In place of calculations or measurements, all entries below give a machine-learned model's estimate of what the named method would yield. Some random noise has been added.

The ML-estimated hybrid DFT (HSE06) prediction for the complex binding energy (neutral defects, energy released on pairing) of a Mo vacancy adjacent to As incorporated on the Mo sublattice (VMo–AsMo) in 2H-MoS2 is 0.5 eV.
The entry for the Sb_{Se}–Al_{W} complex in 2H-tungsten(IV) selenide records the ML-estimated hybrid DFT (HSE06) binding energy of the complex (neutral defects, > 0 is attractive) as 0.61 eV.
For a complex of a scandium-on-tin substitution and a magnesium-on-tin substitution in tetragonal tin(II) oxide, the pairing energy for neutral defects (positive = bound) expected from ML-estimated hybrid DFT (HSE06) is 0.31 eV.
Next is a vacancy of N next to Zn on N's site in Si2N2O (Cmc21), where ML-estimated hybrid DFT (HSE06) puts the binding energy (positive if they attract) (between neutral defects) at 2.0 eV.
The binding energy (positive if they attract) (between neutral defects) that ML-estimated hybrid DFT (HSE06) assigns to Sb_Se-Fe_i in 2H-WSe2 (P63/mmc) is 1.4 eV.
For the barium-tellurium pair (Ba$_\text{Si}$–Te$_\text{O}$) in alpha-quartz SiO$_2$ (P3$_2$21), ML-estimated hybrid DFT (HSE06) gives the binding energy (positive if they attract) (between neutral defects) as 4.8 eV.
ML-estimated hybrid DFT (HSE06) pairing energy (neutral defects, isolated defects minus complex) for As on Si's site next to P on O's site in α-quartz SiO2 (P3221): about 5.1 eV.
Using ML-estimated hybrid DFT (HSE06), we find that the complex binding energy for neutral pair from neutral constituents (energy cost of separating the pair) for the Co-Mn pair (Co(i)–Mn(La)) in A-lanthanum oxide is about 2.6 eV.
We report the ML-estimated hybrid DFT (HSE06) binding energy (positive if they attract) (between neutral defects) for interstitial Al next to interstitial Mo in tetragonal SrTiO3 (I4/mcm) as 1.20 eV.
The ML-estimated hybrid DFT (HSE06) result for the complex binding energy (positive if bound) for neutral defects of Si on Se's site next to interstitial Au in zinc-blende ZnSe (F-43m) is 2.00 eV.
This section concerns vanadium in an interstitial position paired with Ni substituting for Mo in 2H-molybdenum(IV) sulfide, whose pair binding energy for neutral defects (positive if bound) in ML-estimated hybrid DFT (HSE06) is 4.79 eV.
